Estimated by a model fitted to DFT

We ran ML-r2SCAN on the +2 state of Pd(i) in bulk 2H-WSe2 and found that its migration barrier is 1.13 eV.
We ran ML-estimated r2SCAN on the Se_Co–V_Co complex in hcp Co and found that its migration barrier is 0.85 eV.
We ran ML-r2SCAN on the interstitial Ag atom in charge state +2 in AlN [P63mc] (wurtzite) and found that its kinetic barrier to long-range diffusion is 0.85 eV.
When diffusing Ta interstitials, q = -1 in SiC [P63mc] (4H) is calculated with surrogate HSE06, the migration barrier is 2.21 eV.
We ran surrogate HSE06 on mobile interstitial Al with charge -1 in HfO2 [P21/c] (monoclinic) and found that its activation energy for migration is 2.26 eV.
We ran surrogate r2SCAN on migration of interstitial Ca in LaAlO3 [R-3c] (rhombohedral, charge +2) and found that its migration energy is 1.49 eV.
We ran surrogate r2SCAN on Ca_Ti + V_Ti complex in TiC (rock-salt) and found that its rate-limiting migration barrier is 4.72 eV.
We ran ML-estimated HSE06 on the -5 state of Ga_Zr with a neighbouring V_Zr in tetragonal ZrO2 and found that its migration barrier is 2.63 eV.
We ran surrogate r2SCAN on W_Ga + V_Ga complex in charge state -2 in GaSb [F-43m] (zinc-blende) and found that its migration barrier is 2 eV.
We ran ML-r2SCAN on diffusing Ge interstitials with charge +2 in ZnS [F-43m] (zinc-blende) and found that its migration enthalpy is 0.89 eV.
When interstitially diffusing Nb with charge +2 in garnet Y3Al5O12 is calculated with surrogate r2SCAN, the migration barrier is 1.31 eV.
When interstitial Ar atoms, q = 0 in YOF [R-3m] (rhombohedral) is calculated with estimated r2SCAN, the hopping barrier for long-range diffusion is 1.33 eV.
We ran estimated r2SCAN on Br on interstitial sites in the +3 charge state in SiGe [F-43m] (ordered zinc-blende) and found that its energy barrier for diffusion (excluding formation) is 1.95 eV.
When the interstitial Ni atom [+1] in rutile TiO2 is calculated with estimated r2SCAN, the kinetic barrier to long-range diffusion is 0.44 eV.
We ran estimated r2SCAN on N interstitial in charge state 0 in GeO2 [P3121] (α-quartz) and found that its rate-limiting migration barrier is 1.37 eV.
We ran ML-estimated r2SCAN on vacancy-mediated Cr_Pt (V_Pt partner) in Pt (fcc) and found that its long-range migration barrier is 1.3 eV.
We ran ML-r2SCAN on the Ba interstitial [+2] in Al2O3 [C2/m] (θ-phase) and found that its migration barrier is 1.27 eV.
When mobile interstitial B [-1] in Y2O3 (bixbyite) is calculated with ML-estimated r2SCAN, the activation energy for migration is 1.79 eV.
We ran estimated HSE06 on interstitially diffusing La with charge +1 in ZnTe [F-43m] (zinc-blende) and found that its migration enthalpy is 1.17 eV.
We ran ML-predicted HSE06 on Cl on O moving with a neighbouring V_O carrying total charge -1 in wurtzite BeO and found that its energy barrier for diffusion (excluding formation) is 5.58 eV.
We ran surrogate HSE06 on Cu_In–V_In pair, q = -4 in bixbyite In2O3 and found that its long-range migration barrier is 1.91 eV.
When vacancy-assisted Zn on Ag sites (with V_Ag) in Ag [Fm-3m] (fcc) is calculated with estimated r2SCAN, the migration barrier is 0.58 eV.
When vacancy-assisted Ag on In sites (with V_In) in the -5 charge state in InP [F-43m] (zinc-blende) is calculated with surrogate r2SCAN, the migration barrier is 1.69 eV.
We ran ML-predicted r2SCAN on mobile interstitial Mn, q = +3 in wurtzite ZnO and found that its energy barrier for diffusion (excluding formation) is 0.89 eV.
We ran surrogate r2SCAN on C_O–V_O pair with charge -2 in ZrSiO4 (zircon-type) and found that its migration enthalpy is 3.93 eV.
We ran ML-HSE06 on interstitial Au atoms in charge state +1 in Hf0.5Zr0.5O2 in hafnia's polar orthorhombic form, with Hf and Zr in alternate (001) planes and found that its hopping barrier for long-range diffusion is 1.22 eV.
When the interstitial Au atom in charge state -1 in AlAs [F-43m] (zinc-blende) is calculated with ML-estimated r2SCAN, the long-range migration barrier is 0.72 eV.
We ran ML-r2SCAN on the In interstitial, q = +3 in CdTe [F-43m] (zinc-blende) and found that its rate-limiting migration barrier is 1.05 eV.